Estimated by a model fitted to DFT

{"compound": "monoclinic HfO2", "system": "nearest-neighbor pair of an extra, interstitial copper atom and copper substituting for hafnium", "method": "ML-HSE06", "binding energy for E_F pinned at the host's own trapped hole's level [eV]": 0.37}